{"formula": "rhombohedral LuAgSe2S2", "sg": "R3", "xc": "ML-r2SCANh", "electronic part of the relative permittivity (εel)": 7.69}
{"formula": "Ba2TiO4", "sg": "P21/m", "xc": "ML-r²SCAN", "electronic part of the relative permittivity (εel)": 3.37}